Surrogate-model predictions

cubic lead sulfide (100) with a body-centered cubic tungsten(100) overlayer was studied in ML-estimated r2SCAN+rVV10 (remark: this method failed a lab check: work of separation), where its work of interfacial separation equals 2.7 J/m2. Within ML-estimated r2SCAN+rVV10, P6/mmm CoSn(0001) on Pnma CaH2(001) (remark: this method failed a lab check: work of separation) is found to have a work of interfacial separation of 1.47 J/m2. monoclinic gallium(III) selenide (010) with a cubic trivanadium silicide (110) overlayer was studied in ML-estimated r2SCAN+rVV10 (remark: this method failed a lab check: work of separation), where its work of interfacial separation equals 3.27 J/m2. platinum(001) deposited on vanadium pentoxide (001) (shcherbinaite structure) was studied in ML-estimated r2SCAN+rVV10 (remark: this method failed a lab check: a work of adhesion's change between two substrates), where its work of separation (WoS) equals 0.81 J/m2. Within ML-estimated r2SCAN+rVV10, rhombohedral barium hexafluorogermanate (01-12) with a cubic potassium magnesium fluoride (100) overlayer is found to have a work of interfacial separation of 0.55 J/m2. Within ML-estimated r2SCAN+rVV10, P4/nmm TaMoN(001) on Fm-3m Al(110) is found to have a work of interfacial separation of 1.35 J/m2. tetragonal zinc tin arsenide (110) with a cubic Ni3Ge(111) overlayer was studied in ML-estimated r2SCAN+rVV10 (remark: this method failed a lab check: work of separation), where its work of interfacial separation equals 1.85 J/m2. P6222 NbGe2(10-10) on P-3m1 SnSe2(0001) was studied in ML-estimated r2SCAN+rVV10 (remark: this method failed a lab check: work of separation), where its work of interfacial separation equals 1.4 J/m2.